Rough figures, taken from calculations and perturbed at random.

Density functional theory with approximate r2SCAN+rVV10 with HSE06 band edges puts the E_v(film) - E_v(substrate) for the monoclinic Sb2AsS2(20-1)/cubic indium phosphide (100) heterojunction at -0.6 eV.
For boron substituting for silicon neighboring a hydrogen interstitial in zircon-type hafnium orthosilicate, the approximate HSE06 E_bind for B_Si′ + H_i′ ⇌ (B_Si-H_i)′′ (energy released on pairing) is about -0.80 eV.
According to approximate HSE06, the ε(0/−) − E_v for calcium substituting for hafnium neighboring lanthanum substituting for hafnium in monoclinic hafnium dioxide (P21/c) (remark: the host may rearrange around Ca_Hf–La_Hf(0); the host may rearrange around Ca_Hf–La_Hf(-1)) equals about 0.7 eV.
With approximate HSE06, the E_bind for neutral defects (energy released on pairing) for scandium substituting for hafnium neighboring silicon substituting for hafnium in monoclinic hafnium dioxide is about 0.32 eV.
Approximate HSE06 | F on O's site next to a vacancy of O in alpha-quartz GeO2 (P3121) | E_bind for neutral defects (energy released on pairing) | 0.7 eV
This section concerns K_i diffusion in zircon-type ZrSiO4 (I41/amd, singly positive), whose upper bound on the 3D migration barrier in approximate r2SCAN is about 2.25 eV.
Within approximate HSE06 with spin–orbit coupling, the E_v(first layer) - E_v(second layer) for AlP/GaP on AlP(110) comes to about -0.6 eV.
With the approximate HSE06 functional, the E_bind for F_O′ + V_Ge′′ ⇌ (F_O-V_Ge)′′′ (energy released on pairing) for fluorine substituting for oxygen neighboring a germanium-site vacancy in alpha-quartz germanium oxide (P3121) (remark: F_O–v_Ge(-3) may not be converged; F_O–v_Ge can rearrange into a lower defect; v_Ge can rearrange into a lower defect) works out to 3.91 eV.
With approximate r2SCAN, the migration barrier in the (0 0 1) plane for Be_i diffusion in wurtzite aluminum nitride (P63mc, doubly positive) (remark: The lowest form's or the saddle's largest moves, in the smaller cell and then in HSE06, add up to over 0.8 Å, so HSE06's value is less sure) is about 1.59 eV.
The predicted energy of segregation per defect for Mo Σ11(332) with S_i at GB site 2, using approximate r2SCAN, is about -2.50 eV.
Based on approximate r2SCAN, the work per unit area to separate the interface without relaxation for the Bi3Zr–zirconia interface (remark: a learned potential made the glass) is estimated at about 1.1 J/m2.
If you need the energy difference ΔE (Ge site in the bulk-like region of Si0.75Ge0.25 minus main interfacial site) for Sn in place of Ge or Si at the interface of Si on Si0.75Ge0.25(001) (1.66×10¹⁴ per cm²) (remark: the alloy is an ordered stand-in), approximate r2SCAN gives -0.02 eV.
Within the approximate r2SCAN with HSE06 band edges approximation, the Φ_Bp for ZrNi2Si2 on O-terminated diamond(001) (remark: this method failed its lab check) takes the value about 1.6 eV.
We consider carbon substituting for oxygen neighboring titanium substituting for zirconium in monoclinic zirconium oxide, for which the approximate HSE06 metastable E_c − ε(0/−) is 2.32 eV.
Property: segregation energy E_seg from the InP interior; system: N replacing As or P at the interface of In0.5Ga0.5As grown on InP(001) (1.43×10¹⁴ per cm²); approximate HSE06 value: about -0.05 eV.
For the segregation energy E_seg from the GaAs interior for Sb substituting for As at the Al0.5Ga0.5As/GaAs(001) heterointerface (1.56×10¹⁴ per cm²), the approximate r2SCAN value is -0.03 eV.
